{"compound": "Ag2MgF4", "space_group": "Pbam, No. 55", "method": "ML-r²SCAN + SOC", "r²SCAN bandgap including SOC [eV]": 1.6}